Q: What does ML-r²SCAN with HSE06 band edges give for $\mathrm{Sb_{As}}$ in skutterudite IrAs$_3$ (at the defect's most favorable μ limit) (remark: further charges may be stable)?
A: The defect formation energy with E$_F$ halfway between the VBM and CBM is 0.07 eV.

Q: What does ML-r²SCAN+rVV10 with HSE06 band edges give for PbFCl-type BaHCl (001) on monoclinic ZrS$_3$ (001)?
A: The valence band discontinuity ΔE$_v$ (positive if higher in BaHCl) is 0.37 eV.

Task: estimate the ML-r²SCAN+rVV10 result for Ag$_3$CdI$_3$ [C2/m, no. 12].
Answer: electron effective mass m* 0.36 m_e

Task: estimate the ML-r²SCAN+U and HSE06 result for Rb2FeF5 [C2/m].
Answer: electronic part of the relative permittivity (ε$_{el}$) 2.16

Task: estimate the ML-r²SCAN with hybrid band edges result for amorphous Be1O0.61N0.26 on GaN (remark: a learned potential made the glass; this method failed a lab check).
Answer: electron injection barrier 2.68 eV

Task: estimate the ML-r²SCAN with HSE06 band edges result for $\mathrm{V_{Se}}$ in Cd$_6$SeS$_5$ [C2/m, no. 12] (at the defect's most favorable μ limit) (remark: further charges may be stable).
Answer: defect formation energy with E$_F$ halfway between the VBM and CBM -0.34 eV

Task: estimate the ML-r²SCAN+U and HSE06 result for IGaTeO6 [P-31c].
Answer: ε$_s$ 18.5

Task: estimate the ML-r2SCAN result for a W contact to N-terminated diamond (110).
Answer: interfacial energy γ 5.07 J m-2